Machine-learning estimates, not calculations

surrogate r2SCAN+rVV10 predicts that Pm-3m ScAl3(110) on Fm-3m GeTe(100) (remark: this method failed a lab check: work of separation) has a separation work of 1.58 J m⁻².

surrogate r2SCAN+rVV10 predicts that F-43m CuCl(110) on C2/m Gd3BiO3(20-1) has a separation work of 1.6 J m⁻².